a-Si0.36Ga0.27Sn0.21W0.16O2.025
functional: ML-r2SCAN+rVV10
remark: a learned potential made the glass
formation energy per atom: -2.28 eV per atom

a-Si–C–H (22 at.% Si, 47 at.% C and 31 at.% H, ρ = 2.353 g/cm³)
functional: ML-r2SCAN+rVV10
remark: a learned potential made the glass
formation energy per atom: 0.17 eV per atom

amorphous Cr0.86Al0.08P0.06 alloy
functional: ML-r²SCAN
remark: a learned potential made the glass
formation energy per atom: 0.29 eV per atom

a-Ta0.49Te0.17Se0.34
functional: ML-r2SCAN+rVV10
remark: a learned potential made the glass
formation energy per atom: -0.47 eV per atom